Estimated by a model fitted to DFT

[estimated r2SCAN+rVV10] P63/mmc Mg(0001) on Fm-3m KH(100) (remark: this method failed a lab check: work of separation): interface separation energy = 0.4 J/m2
[estimated r2SCAN+rVV10] C40 TaGe2(10-10)/orthorhombic BaBr2(101) junction (remark: this method failed a lab check: work of separation): interface separation energy = 0.9 J/m2
[estimated r2SCAN+rVV10] orthorhombic Ni3B(010)/bcc V(100) junction: interface separation energy = 5.4 J/m2
[estimated r2SCAN+rVV10] Im-3m Nb(110) on Pm-3m SrHg(110): interface separation energy = 2 J/m2
[estimated r2SCAN+rVV10] Pm-3m HfRu(100) on I41/amd Sn(110): interface separation energy = 3.5 J/m2
[estimated r2SCAN+rVV10] tetragonal CoPt(101)/rock-salt NdS(100) junction: interface separation energy = 2.1 J/m2
[estimated r2SCAN+rVV10] Pnnm Pd2B(010) on P4/nmm CuMnAs(100): interface separation energy = 2.3 J/m2
[estimated r2SCAN+rVV10] tetragonal Zr3Ge(100)/C15 YPt2(100) junction: interface separation energy = 3.7 J/m2
[estimated r2SCAN+rVV10] antifluorite K2S(110)/orthorhombic LaYO3(100) junction: interface separation energy = 0.7 J/m2
[estimated r2SCAN+rVV10] monoclinic BiO2(111)/rhombohedral RbTmO2(10-14) junction: interface separation energy = 1.3 J/m2
[estimated r2SCAN+rVV10] Im-3m Fe(110) on Pm-3m RuAl(110): interface separation energy = 4.3 J/m2
[estimated r2SCAN+rVV10] hexagonal Tm(0001)/pyrite-type PdSb2(111) junction: interface separation energy = 3.3 J/m2
[estimated r2SCAN+rVV10] I4/mmm In(001) on Fd-3m Lu2Ti2O7(100) (remark: this method failed a lab check: work of separation): interface separation energy = 0.7 J/m2
[estimated r2SCAN+rVV10] P63/mmc ZrNi3(10-10) on Pna21 ZnGeN2(100) (remark: this method failed a lab check: work of separation): interface separation energy = 3.2 J/m2
[estimated r2SCAN+rVV10] Bi(0001) in contact with B-type pentoxide-structured Nb2O5(110) (remark: this method failed a lab check: a work of adhesion's change between two substrates): work of interfacial separation per unit area = 0.4 J/m2
[estimated r2SCAN+rVV10] B2 TiTc(111)/tetragonal Bi2O2Se(101) junction (remark: this method failed a lab check: work of separation): interface separation energy = 2.9 J/m2